A fitted model's guesses for materials that may not exist (not first-principles results):

With ML-r2SCAN with HSE06 band edges, we obtain for NbGe2 in contact with AlN(0001) (remark: this method failed a lab check) a ΦBn of 2.59 eV.

Calculations on ScPd2Pt in P4/mmm with ML-DFT (r2SCAN) yield an estimated energy gap of 0.00 eV.